Surrogate-model predictions

Ti3AlC(100) covered by V3B2(110) | surrogate r2SCAN+rVV10 | work of separation 4.9 J/m²
ZnSnF6(01-12) covered by AlB2-type YSi2(11-20) | surrogate r2SCAN+rVV10 (remark: this method failed a lab check: work of separation) | work of separation 0.7 J/m²
Ta2Te3(20-1) covered by CrO2(101) | surrogate r2SCAN+rVV10 | work of separation 0.7 J/m²
SrZn2As2(10-11) covered by Sr2Nb5O9(001) | surrogate r2SCAN+rVV10 (remark: this method failed a lab check: work of separation) | work of separation 1.1 J/m²
NiSi2(110) covered by LiGa(110) | surrogate r2SCAN+rVV10 | work of separation 1.6 J/m²
Os(0001) deposited on MoB(112) | surrogate r2SCAN+rVV10 (remark: this method has passed no lab check, and failed one on pairs that react) | work of separation 5.3 J/m²
Mg(0001) deposited on MoB2(01−12) | surrogate r2SCAN+rVV10 (remark: this method has passed no lab check, and failed one on pairs that react) | work of separation 2.6 J/m²
La2SiO5(10-1) covered by LuPd(100) | surrogate r2SCAN+rVV10 (remark: this method failed a lab check: work of separation) | work of separation 1.3 J/m²